Surrogate-model predictions

We ran ML-estimated HSE06 on a nearest-neighbor pair of Zn in place of one Si atom and O replacing a N atom in β-Si3N4 (P63/m) and found that its pair binding energy at total charge -3 is -0.65 eV.
When a single Cl atom replacing O next to a single Ag atom replacing Sn in tetragonal SnO is calculated with ML-predicted HSE06 (remark: shallow levels aren't counted), the transition level above valence band (+1/0) is 0.02 eV.
We ran ML-estimated HSE06 hybrid DFT on a defect pair of a Ga substitutional on Cu and an interstitial vanadium atom in cuprite (Cu2O) (remark: shallow levels aren't counted) and found that its transition level above valence band (+2/+1) is 0.77 eV.
We ran ML-HSE06 on a C interstitial beside a C atom occupying a N site in 2H-AlN (remark: shallow levels aren't counted) and found that its E(+1/0) − E_VBM is 3 eV.
We ran surrogate HSE06 on an Al_Mo substitution next to Sc in place of one Mo atom in 2H-MoS2 and found that its binding energy with pair and constituents neutral is 0.18 eV.
When a single Cl interstitial directly beside Ca at a site normally held by Ga in wurtzite GaN is calculated with ML-predicted HSE06 (remark: shallow levels aren't counted), the 0/-1 level relative to the VBM is 2.78 eV.
When carbon hopping via vacancies in BeO (P63mc) (wurtzite, on O's site, paired with a vacancy of O, charge 0) is calculated with ML-predicted r2SCAN, the migration barrier is 3.26 eV.
When the first-neighbour pair formed by Sr occupying one Si site and the La_Hf substitutional defect in zircon-type HfSiO4 is calculated with ML-estimated HSE06, the binding energy (positive if they attract) (La_Hf(-1) + Sr_Si(-2) → La_Hf–Sr_Si(-3)) is -0.48 eV.
We ran ML-predicted r2SCAN on B_Zr + V_Zr complex in charge state -5 in tetragonal ZrO2 and found that its migration barrier is 2.52 eV.
We ran surrogate HSE06 on the Ag_Si-Li_i complex in silicon (remark: shallow levels aren't counted) and found that its -1/-2 thermodynamic level below the CBM is 0.02 eV.
We ran ML-predicted HSE06 on Ge on In's site next to Si on In's site in zinc-blende InP (F-43m) and found that its stabilization energy of the pair in Ge_In(+1) + Si_In(+1) → Ge_In–Si_In(+2) is -0.34 eV.
We ran ML-estimated r2SCAN on the Ge_Zn-V_Zn pair, q = -2 in ZnTe (zinc-blende) and found that its diffusion barrier is 1.48 eV.
We ran ML-HSE06 on Ca occupying one In site paired with Ca substituting for In at nearest-neighbour distance in bixbyite In2O3 (Ia-3) (remark: shallow levels aren't counted) and found that its location of ε(+1/0) above the valence band edge is 0.64 eV.
When the 1NN complex of Fe substituting for Sn with the Nb-on-Sn substitution in rutile SnO2 (P42/mnm) is calculated with ML-HSE06 (remark: shallow levels aren't counted), the ε(+2/+1) above the valence band maximum is 0.57 eV.
We ran ML-HSE06 on the Ba_B-Re_B complex in BN (F-43m) and found that its E_B (neutral) is 3.1 eV.
We ran ML-HSE06 on a complex of Li on the Zn site and an Y atom occupying a Zn site in InGaZnO4 (P2/m) (an ordered alloy) and found that its E_B (neutral) is 2.9 eV.
When the Be_Ga-P_i pair in zinc-blende GaP is calculated with ML-HSE06, the binding energy (positive if they attract) (Be_Ga(-1) + P_i(-1) → Be_Ga–P_i(-2)) is 0.09 eV.
We ran ML-predicted HSE06 on an extra Mn atom between lattice sites as a nearest neighbour of Ge at a site normally held by Ti in anatase TiO2 (I41/amd) (remark: shallow levels aren't counted) and found that its +2/+1 thermodynamic level (from VBM) is 2.84 eV.
We ran ML-predicted HSE06 on the O_i defect in the first coordination shell of the Co_Si substitutional defect in 4H-SiC (remark: shallow levels aren't counted) and found that its -1/-2 level, VBM-referenced is 2.23 eV.
We ran estimated r2SCAN on Cr substituting N and migrating via a N vacancy in rock-salt ZrN and found that its migration barrier is 3.69 eV.
We ran estimated r2SCAN on B migration by the interstitial mechanism in Nb (Im-3m) (bcc) and found that its migration barrier is 1.06 eV.
When Ba on Ga's site next to Zr on Ga's site in zinc-blende GaAs is calculated with surrogate HSE06 (remark: shallow levels aren't counted), the CBM-referenced depth of ε(+1/0) is 1.21 eV.
We ran estimated HSE06 on the 1NN complex of one Mg atom in place of a host Al atom with Mo substituting for Al in α-Al2O3 (R-3c) (remark: shallow levels aren't counted) and found that its transition level above valence band (+2/+1) is 2.05 eV.
When a nearest-neighbor pair of lanthanum on the zirconium site and substitutional arsenic on the oxygen sublattice in ZrSiO4 (I41/amd) is calculated with surrogate HSE06 (remark: shallow levels aren't counted), the transition level above valence band (+5/+4) is 0.04 eV.
When Al on interstitial sites [+1] in HfZrO4 (ordered ferroelectric) is calculated with surrogate r2SCAN, the hopping barrier for long-range diffusion is 1.99 eV.
When an extra Mn atom between lattice sites and one Cu atom in place of a host Ga atom side by side in monoclinic Ga2O3 is calculated with ML-estimated HSE06, the pair binding energy (Cu_Ga(-2) + Mn_i(+1) → Cu_Ga–Mn_i(-1)) is 1.62 eV.
When substitutional C on the Hf site adjacent to a single Be interstitial in monoclinic HfO2 (P21/c) is calculated with ML-HSE06 (remark: shallow levels aren't counted), the position of the -3/-4 level above the VBM is 5.22 eV.
We ran ML-predicted HSE06 on Ga on Y's site next to Mn on Y's site in bixbyite Y2O3 and found that its binding energy (positive if they attract) (Ga_Y(0) + Mn_Y(-1) → Ga_Y–Mn_Y(-1)) is 0.23 eV.
When a nearest-neighbor pair of tantalum on the silicon site and gallium at a silicon site in zinc-blende SiGe (F-43m) (an ordered alloy) is calculated with ML-HSE06, the pair binding energy (Ga_Si(-1) + Ta_Si(0) → Ga_Si–Ta_Si(-1)) is 0.08 eV.
We ran ML-estimated r2SCAN on the -2 state of substitutional C on the O sublattice diffusing with a O vacancy in La2O3 (hexagonal) and found that its migration barrier is 2.16 eV.
When Ca on Sr's site next to Li on Ti's site in tetragonal SrTiO3 is calculated with estimated HSE06, the neutral-state association energy is 0.16 eV.
When Si at a site normally held by Zn and one Cd atom in place of a host Zn atom on neighbouring sites in wurtzite ZnO is calculated with estimated HSE06, the Fermi-level-dependent binding energy at the conduction band's bottom is 0.16 eV.